{"formula": "hexagonal Nb2AlC (0001) on a cubic PbS (100) substrate", "xc": "ML-r2SCAN+rVV10", "remark": "this method failed a lab check", "work of separation (WoS) [J/m^2]": 2.96}
{"formula": "AgSbS2", "sg": "C2/c, no. 15", "case": "interstitial H atom, at the defect's most favorable μ limit", "xc": "ML-r2SCAN with HSE06 band edges", "remark": "further charges may be stable", "formation energy with the Fermi level at midgap [eV]": 1.23}
{"formula": "monolayer BiOCl on Au(110)", "xc": "ML-r2SCAN+rVV10", "energy per unit area to separate the interface into unrelaxed slabs [J/m^2]": 0.44}
{"formula": "Ga4As2O9", "sg": "Pbam, no. 55", "case": "native As interstitial, at the defect's most favorable μ limit", "xc": "ML-r2SCAN with HSE06 band edges", "remark": "further charges may be stable", "formation energy with the Fermi level at midgap [eV]": 3.71}
{"formula": "AuIn2 (111)/1L WSe2", "xc": "ML-r2SCAN+rVV10 with HSE06 band edges", "remark": "this method failed a lab check", "Schottky barrier to the conduction band [eV]": 0.74}
{"formula": "amorphous Ti51Sr23Hf16Ta10 oxide", "xc": "ML-r2SCAN", "remark": "a learned potential made the glass", "static dielectric constant": 20.7}
{"formula": "Sb(0001) on Mo2N(001) (anti-anatase structure)", "xc": "ML-r2SCAN+rVV10", "remark": "this method failed a lab check", "interfacial cleavage energy [J/m^2]": 1.41}
{"formula": "Si2BPC2", "sg": "P222, no. 16", "xc": "ML-r2SCAN", "average LTC at 300 K excluding isotope scattering, from r2SCAN Boltzmann transport calculations [W m⁻¹ K⁻¹]": 233}
{"formula": "HfSnBi(102) slab", "sg": "P4/nmm, no. 129", "xc": "ML-r2SCAN+rVV10", "specific surface energy [J/m^2]": 1.12}
{"formula": "Er2GeO5", "sg": "P21/c, no. 14", "xc": "ML-r2SCAN", "total (electronic + ionic) dielectric constant": 12.7}
{"formula": "Mo3Ni3Si2", "sg": "P-1", "xc": "ML-r2SCAN", "K0 [GPa]": 253}
{"formula": "RbMg6(BF4)F12", "sg": "C2/m, no. 12", "xc": "ML-PBEsol", "K0 [GPa]": 38.7}
{"formula": "Co4B6O15", "sg": "R3, no. 146", "case": "native B interstitial", "xc": "ML-DD-RSH-CAM", "remark": "further charges may be stable", "(1-/0) CTL above the VBM [eV]": 4.32}
{"formula": "SrMg2Sb2", "sg": "P-3m1, no. 164", "case": "Li replacing Mg", "xc": "ML-HSE06", "remark": "further charges may be stable", "(1-/0) CTL above the VBM [eV]": 0.01}
{"formula": "LiTlSbF6(01-11) slab", "sg": "P3, no. 143", "xc": "ML-r2SCAN", "specific surface energy [J/m^2]": 0.17}
{"formula": "KTlHgF6", "sg": "P-31c, no. 163", "xc": "ML-r2SCAN", "formation energy [eV atom⁻¹]": -2.11}